Estimated by a model fitted to DFT

- monoclinic hafnium dioxide, iron-beryllium pair (Fe_{i}–Be_{Hf}): surrogate hybrid DFT (HSE06) E_bind for Be_{Hf}^{-} + Fe_{i}^{3+} → (Be_{Hf}-Fe_{i})^{2+} (isolated defects minus complex) 3.4 eV
- beta-Ga2O3 (C2/m), P on Ga's site next to a vacancy of O: ML-hybrid DFT (HSE06) E_bind for neutral pair from neutral constituents (isolated defects minus complex) 0.43 eV
- alpha-Al2O3 (R-3c), Cd on Al's site next to Fe on Al's site: surrogate hybrid DFT (HSE06) E_bind for Cd_{Al}^{-} + Fe_{Al}^{0} → (Cd_{Al}-Fe_{Al})^{-} (isolated defects minus complex) 0.17 eV
- zincite (zinc(II) oxide), sodium-beryllium pair (Na_{Zn}–Be_{Zn}): ML-hybrid DFT (HSE06) E_bind for E_F at the VBM (isolated defects minus complex) 0.87 eV
- diamond cubic Si (Fd-3m), Ge on Si's site next to Pd on Si's site: ML-predicted hybrid DFT (HSE06) E_bind for Ge_{Si}^{0} + Pd_{Si}^{0} → (Ge_{Si}-Pd_{Si})^{0} (isolated defects minus complex) 0.1 eV
- quartz (silicon dioxide) (P3221), oxygen-potassium pair (O_{i}–K_{i}): ML-estimated hybrid DFT (HSE06) E_bind for E_F at midgap (isolated defects minus complex) 2.1 eV
- zinc blende boron nitride, silicon-gallium pair (Si_{B}–Ga_{N}): surrogate hybrid DFT (HSE06) E_bind for Ga_{N}^{2+} + Si_{B}^{+} → (Ga_{N}-Si_{B})^{3+} (isolated defects minus complex) -0.82 eV
- 3C-carborundum (F-43m), hydrogen-beryllium pair (H_{i}–Be_{Si}): ML-hybrid DFT (HSE06) E_bind for Be_{Si}^{2-} + H_{i}^{+} → (Be_{Si}-H_{i})^{-} (isolated defects minus complex) 2.84 eV
- monoclinic zirconium oxide (P21/c), nickel-lithium pair (Ni_{i}–Li_{Zr}): estimated hybrid DFT (HSE06) E_bind for Li_{Zr}^{2-} + Ni_{i}^{2+} → (Li_{Zr}-Ni_{i})^{0} (isolated defects minus complex) 2.92 eV
- wurtzite aluminium nitride, beryllium-arsenic pair (Be_{i}–As_{Al}): ML-estimated hybrid DFT (HSE06) E_bind for As_{Al}^{2+} + Be_{i}^{2+} → (As_{Al}-Be_{i})^{4+} (isolated defects minus complex) -2.12 eV
- zinc blende Si0.5Ge0.5, manganese-fluorine pair (Mn_{i}–F_{Si}), ordered alloy: ML-estimated hybrid DFT (HSE06) E_bind for F_{Si}^{+} + Mn_{i}^{+} → (F_{Si}-Mn_{i})^{2+} (isolated defects minus complex) 1.03 eV
- hexagonal gallium(III) nitride, yttrium-oxygen pair (Y_{Ga}–O_{N}): ML-predicted hybrid DFT (HSE06) E_bind for O_{N}^{+} + Y_{Ga}^{0} → (O_{N}-Y_{Ga})^{+} (isolated defects minus complex) 0.45 eV
- HfZrO4 (Pc), Re on Zr's site next to interstitial C, an ordered alloy: surrogate hybrid DFT (HSE06) E_bind for Re_{Zr}^{+} + C_{i}^{4+} → (Re_{Zr}-C_{i})^{5+} (isolated defects minus complex) 0.06 eV